Machine-learning estimates, not calculations

Within ML-estimated r2SCAN+rVV10, tetragonal CoPt(100) covered by rhombohedral antimony(0001) is found to have a work of separation per unit area of 2.2 J m⁻².
Within ML-estimated r2SCAN+rVV10, hexagonal magnesium(10-11) covered by hexagonal Ti2AlC(0001) is found to have a work of separation per unit area of 2.6 J m⁻².
orthorhombic lanthanum gallate (100) covered by half-Heusler ThNiSn(110) was studied in ML-estimated r2SCAN+rVV10, where its work of separation per unit area equals 1.8 J m⁻².
Within ML-estimated r2SCAN+rVV10, orthorhombic nickel monosilicide (111) covered by monoclinic Ni3Sn4(001) is found to have a work of separation per unit area of 2.8 J m⁻².
Within ML-estimated r2SCAN+rVV10, osmium(0001) deposited on baddeleyite-type zirconia(111) (remark: this method failed a lab check: a work of adhesion's change between two substrates) is found to have an interface separation energy of 1.6 J m⁻².
P63/mmc Cr2AlC(0001) on Pnma ThS2(011) was studied in ML-estimated r2SCAN+rVV10 (remark: this method failed a lab check: work of separation), where its work of separation per unit area equals 2.3 J m⁻².
kesterite-type CZTS(100) covered by body-centered cubic vanadium(100) was studied in ML-estimated r2SCAN+rVV10 (remark: this method failed a lab check: work of separation), where its work of separation per unit area equals 3.7 J m⁻².
orthorhombic ZrPtGe(100) covered by tetragonal Mo3B2(100) was studied in ML-estimated r2SCAN+rVV10, where its work of separation per unit area equals 4.3 J m⁻².
P213 CoSi(111) on Pnnm RuAs2(010) was studied in ML-estimated r2SCAN+rVV10 (remark: this method failed a lab check: work of separation), where its work of separation per unit area equals 3 J m⁻².
Within ML-estimated r2SCAN+rVV10, tetragonal Th2N2Te(101) covered by rhombohedral barium hexafluorosilicate (11-20) is found to have a work of separation per unit area of 0.6 J m⁻².
α-Co2Si(101) covered by ζ-Fe2N-type divanadium carbide (010) was studied in ML-estimated r2SCAN+rVV10, where its work of separation per unit area equals 5.1 J m⁻².
orthorhombic YGe(010) covered by antifluorite diiridium phosphide (110) was studied in ML-estimated r2SCAN+rVV10, where its work of separation per unit area equals 3.4 J m⁻².